Neural-network predictions (not simulated directly).

ML-r2SCAN+rVV10 shifted to the HSE06 gap gives C11H13In5 in C2/c an onset of direct absorption at 10 per μm of 3.0 eV.
ML-r2SCAN gives LaCa2BN in P3m1 an interband ε2 (1 eV) of 17.
ML-r2SCAN+U gives LiMn3(CO3)4 in R32 a magnetisation of 0.67 T.
ML-r2SCAN with spin–orbit coupling gives Tl3Ga3Sb2P4S21 in C2 a conduction spin splitting of 48 meV.